Approximate values: calculated results with some random noise added.

Property: VBO (barrier for holes from the semiconductor into the insulator); system: a GaN channel with an a-ScTaO$_{4}$ dielectric (remark: a learned potential made the glass); approximate r²SCAN with hybrid band edges value: about 0.59 eV.
In the approximate r2SCAN description of the (Nb$_{\mathrm{Hf}}$ + Sn$_{\mathrm{Hf}}$) complex in monoclinic hafnia (P2$_{1}$/c, monoclinic), the (-2/-3) CTL above the VBM is 4.3 eV.
Result for the (Sr$_{\mathrm{Hf}}$ + Ti$_{\mathrm{Hf}}$) complex in polar orthorhombic hafnia (Pca2$_{1}$, orthorhombic) (remark: the host may rearrange around Sr_Hf–Ti_Hf(0)), approximate HSE06 level, binding energy for Sr$_{\mathrm{Hf}}^{×}$ + Ti$_{\mathrm{Hf}}^{×}$ ⇌ (Sr$_{\mathrm{Hf}}$-Ti$_{\mathrm{Hf}}$)$^{×}$ (positive if bound): 0.2 eV.
The short answer is that the approximate r²SCAN+rVV10 with HSE06 band edges CBO (top layer − the bottom layer) for Mo0.25W0.75Te2 on MoSe2 is about 0.47 eV.
For the (Be$_{\mathrm{Ga}}$ + Ca$_{\mathrm{Ga}}$) complex in wurtzite gallium(III) nitride, the binding energy for Be$_{\mathrm{Ga}}$′ + Ca$_{\mathrm{Ga}}^{×}$ ⇌ (Be$_{\mathrm{Ga}}$-Ca$_{\mathrm{Ga}}$)′ (positive if bound) expected from approximate r2SCAN is 0.3 eV.
Going by approximate HSE06, the binding energy for N$_{\mathrm{O}}^{•}$ + S$_{\mathrm{O}}^{••••}$ ⇌ (N$_{\mathrm{O}}$-S$_{\mathrm{O}}$)$^{•••••}$ (positive if bound) for the (N$_{\mathrm{O}}$ + S$_{\mathrm{O}}$) complex in monoclinic gallium(III) oxide (remark: N_O–S_O(+5) may not be converged; the host may rearrange around N_O–S_O(+5); S_O(+4) may not be converged; the host may rearrange around S_O(+4)) should be about 0.67 eV.
What does approximate r2SCAN give for the upper limit of the migration energy for three-dimensional diffusion of interstitial arsenic diffusion in monoclinic zirconium dioxide (singly negative)? about 2.73 eV.
The approximate r2SCAN prediction for the energy of an interstitial in bulk Si$_{0.25}$Ge$_{0.75}$ relative to the main interface site of interstitial H at the Ge/Si$_{0.25}$Ge$_{0.75}$(001) interface (1.59×10¹⁴ per cm²) (remark: the alloy is an ordered stand-in) is about -0.11 eV.
This section concerns the (Ca$_{\mathrm{Zr}}$ + N$_{\mathrm{O}}$) complex in m-zirconium dioxide, whose relative energy of the most stable configuration found at 4.27 Å separation (q = -3, closest pair set to zero) in approximate r2SCAN is -0.15 eV.
The approximate r²SCAN (VASP, relaxed) value of the segregation energy E$_{seg}$ from the bulk for Sb for Si in plane 1 (site 2, with 2 Ge and 2 Si as neighbours) at a contact of amorphous Ti0.50(Si,Ge)0.50 on Si0.5Ge0.5, sample 11 is about -1.0 eV.
